Machine-learning estimates for possibly hypothetical materials (not first-principles results)

Cu$_{2}$Ag in I4/mmm by ML-r²SCAN -> elastic stiffness constant C$_{33}$ 145 GPa
HfAlAg4Bi2P2 in No. 51 by ML-r²SCAN+rVV10 -> interband contribution to ε$_{2}$ at 0.5 eV 32
rhombohedral trinickel diselenide (10$\bar{1}$1) contact to α-Cr$_{2}$O$_{3}$(0001) by ML-r²SCAN+rVV10 with HSE06 band edges (remark: this method failed a lab check) -> barrier height Φ$_{Bp}$ 2.1 eV
Sr$_{3}$MoTe$_{5}$ in Amm2 by ML-r²SCAN -> interband contribution to ε$_{2}$ at 3 eV 6.0